compound	symmetry	theory	result
Hf3Al2Cu	P4/mmm	ML-DFT-r2SCAN	Drude plasma frequency 4.07 eV
Hg3Te2S	Cc	ML-DFT-HSE06	predicted energy gap 0.08 eV